Machine-learning estimates, not calculations

We ran surrogate r²SCAN+rVV10 on a cubic AuZn(110)/tetragonal Sr₂Nb₅O₉(001) junction and found that its work of separation is 1.39 J/m².
We ran surrogate r²SCAN+rVV10 on a fcc Ag(110)/rutile CoF₂(101) junction (remark: this method failed a lab check: work of separation) and found that its work of separation is 0.75 J/m².
We ran surrogate r²SCAN+rVV10 on a monoclinic Ta₂Te₃(201̄)/orthorhombic Pt₂Ge₃(100) junction and found that its work of separation is 1.03 J/m².
We ran surrogate r²SCAN+rVV10 on Fm-3m Co2MnSi(110) on P63/mmc PtSn(10-11) and found that its work of separation is 2.89 J/m².
When I4/mmm Ba2ZnN2(101) on Fm-3m Na2S(111) is calculated with surrogate r²SCAN+rVV10, the work of separation is 0.63 J/m².
We ran surrogate r²SCAN+rVV10 on P63/mmc Hf(10-10) on P-6m2 WC(10-11) and found that its work of separation is 4.59 J/m².
We ran surrogate r²SCAN+rVV10 on Co(0001)/TiSi₂(001) (C49 type) (remark: this method has passed no lab check, and failed one on pairs that react) and found that its work of separation is 3.97 J/m².
We ran surrogate r²SCAN+rVV10 on a FeB-type ZrGe(001)/tetragonal Ag₂BaGeS₄(110) junction (remark: this method failed a lab check: work of separation) and found that its work of separation is 1.35 J/m².
When an orthorhombic GeSe(100)/perovskite KMgH₃(110) junction is calculated with surrogate r²SCAN+rVV10, the work of separation is 0.38 J/m².
When Na(110)/orthorhombic perovskite-structured LaScO₃(001) is calculated with surrogate r²SCAN+rVV10 (remark: this method failed a lab check: a work of adhesion's change between two substrates), the work of separation is 0.62 J/m².
We ran surrogate r²SCAN+rVV10 on an orthorhombic MgB₇(010)/cubic InP(110) junction and found that its work of separation is 2.66 J/m².
We ran surrogate r²SCAN+rVV10 on a cubic TaC(100)/cubic LaMg(100) junction and found that its work of separation is 2.01 J/m².
We ran surrogate r²SCAN+rVV10 on F-43m ZnSe(110) on P-43m Cu3NbS4(110) and found that its work of separation is 0.74 J/m².
We ran surrogate r²SCAN+rVV10 on P-6m2 WC(11-20) on Pnma SrCaGe(001) (remark: this method failed a lab check: work of separation) and found that its work of separation is 2.24 J/m².
We ran surrogate r²SCAN+rVV10 on a hexagonal InN(0001)A/monoclinic Bi₂O₃(010) junction and found that its work of separation is 0.78 J/m².
When a B₂₇-TiB(001)/cubic CdS(100) junction is calculated with surrogate r²SCAN+rVV10 (remark: this method failed a lab check: work of separation), the work of separation is 2.82 J/m².
We ran surrogate r²SCAN+rVV10 on a hexagonal BN(0001)/trigonal AlPO₄(0001) junction and found that its work of separation is 0.38 J/m².
We ran surrogate r²SCAN+rVV10 on a tetragonal MoSi₂(101)/rhombohedral RbLuSe₂(101̄4) junction (remark: this method failed a lab check: work of separation) and found that its work of separation is 0.76 J/m².
We ran surrogate r²SCAN+rVV10 on P4/mmm MnPt(101) on Pm-3m ZrIr3(100) and found that its work of separation is 4.74 J/m².
We ran surrogate r²SCAN+rVV10 on a hexagonal SrCuAs(0001)/rock-salt MgO(100) junction and found that its work of separation is 0.36 J/m².
We ran surrogate r²SCAN+rVV10 on AgMg(110) on Si-ended Mo3Si(110) (A15 structure) (remark: this method has passed no lab check, and failed one on pairs that react) and found that its work of separation is 2.12 J/m².
We ran surrogate r²SCAN+rVV10 on a monoclinic YTaO₄(001)/β-NaN₃(011̄2) junction and found that its work of separation is 0.8 J/m².
When an orthorhombic Ir₃Si₄(100)/hexagonal CuScO₂(112̄0) junction is calculated with surrogate r²SCAN+rVV10 (remark: this method failed a lab check: work of separation), the work of separation is 2.08 J/m².
When a rhombohedral HgIn(011̄2)/tetragonal BaO₂(001) junction is calculated with surrogate r²SCAN+rVV10 (remark: this method failed a lab check: work of separation), the work of separation is 0.58 J/m².
We ran surrogate r²SCAN+rVV10 on a hexagonal NiAs(101̄1)/hexagonal InN(101̄0) junction (remark: this method failed a lab check: work of separation) and found that its work of separation is 2.22 J/m².
We ran surrogate r²SCAN+rVV10 on a hexagonal Ta₂GaC(0001)/hexagonal CdS(0001)A junction (remark: this method failed a lab check: work of separation) and found that its work of separation is 2.77 J/m².
We ran surrogate r²SCAN+rVV10 on a hexagonal Be(0001)/cubic BP(100) junction (remark: this method failed a lab check: work of separation) and found that its work of separation is 2.82 J/m².
When a hexagonal Ta₂AlC(0001)/cubic HfW₂(111) junction is calculated with surrogate r²SCAN+rVV10, the work of separation is 6.74 J/m².
We ran surrogate r²SCAN+rVV10 on a hcp Er(101̄0)/hexagonal NbAu₂(101̄0) junction and found that its work of separation is 3.81 J/m².
When a tetragonal Nb₂₁S₈(100)/trigonal TiTe₂(0001) junction is calculated with surrogate r²SCAN+rVV10, the work of separation is 1.44 J/m².
When an orthorhombic SrZrO₃(001)/tetragonal CuInSe₂(110) junction is calculated with surrogate r²SCAN+rVV10, the work of separation is 1.04 J/m².
We ran surrogate r²SCAN+rVV10 on a CsCl-type ThTe(110)/zinc-blende AlSb(110) junction (remark: this method failed a lab check: work of separation) and found that its work of separation is 1.07 J/m².